The ML-estimated band-gap energy associated with Ag₂Ge₀.₁₅S₄Si₀.₈₅Zn (Pc) is 3.03 eV.
Moreover, P4̄n2 Zn₃(AsS₄)₂ has an ML-estimated band gap of 1.93 electron-volts.